Estimates from a network trained on simulations (not first-principles results):

Crystal; Space group; Case; Method; Remark; Result
ZnTa on amorphous Al2O3; -; -; ML-DFT (r2SCAN); a learned potential made the glass; work of separation W_sep without relaxation 1.1 J/m^2
Ag2GeSe2O; Cmc2_1; neutral V_Ag defect, Ag-rich conditions; ML-r2SCAN+rVV10; -; E_f 0.4 eV
1L-HfSe2 on an In(001) electrode; -; -; ML-r2SCAN+rVV10; -; ideal work of separation (unrelaxed) 0.4 J/m^2
film of Pt(111) on MoB(112); -; -; ML-r2SCAN+rVV10; this method failed a lab check; separation work 4.4 J/m^2
Ca3Ti2O7; Pnma; (210) surface; ML-DFT (r2SCAN); -; surface formation energy 1.2 J/m^2
Zr3Mo–amorphous SiO2 interface; -; -; ML-DFT (r2SCAN); a learned potential made the glass; work of separation W_sep without relaxation 3.0 J/m^2
1L-PtTe2 on an IrTe2 electrode; -; -; ML-r2SCAN+rVV10; -; ideal work of separation (unrelaxed) 0.5 J/m^2
a-Co0.5Bi0.12Se0.38; -; -; ML-r2SCAN+rVV10; a learned potential made the glass; mass density ρ_m 7.3 g cm⁻³
a-MgSiScOxNy (Mg:Si:Sc = 81:16:3, O:N = 86:14); -; -; ML-r2SCAN+rVV10; a learned potential made the glass; modulus of elasticity in tension 127 GPa
Tl(0001) on GeO2(100) (rutile structure); -; -; ML-r2SCAN+rVV10; this method failed a lab check; separation work 0.5 J/m^2
La0.81Ni0.1B0.09 metallic glass; -; -; ML-DFT (r2SCAN); "a learned potential made the glass; the modulus is about 15% above a fully relaxed glass's"; modulus of elasticity in tension 29 GPa
Bi3Zr–amorphous SiO2 interface; -; -; ML-DFT (r2SCAN); "a learned potential made the glass; this method failed a lab check"; effective metal work function 4.1 eV
CaZn5As4 (01-13) surface; P-3m1; from the bulk band edges; ML-hybrid DFT (HSE06); -; IP 4.3 eV
Tl in Al at 400 K; -; -; ML-DFT (r2SCAN); -; segregation free energy at grain boundaries (ΔF_seg) -0.8 eV
interface between amorphous Ta0.9Sm0.1O2.4 and GaSb; -; -; ML-r2SCAN with hybrid band edges; "a learned potential made the glass; this method failed a lab check; 4f levels left out"; electron tunneling barrier 1.4 eV
BaGeF6(11-20)/La2SiO5(100) junction; -; -; ML-r2SCAN+rVV10 with HSE06 band edges; -; hole barrier from BaGeF6 into La2SiO5 -3.5 eV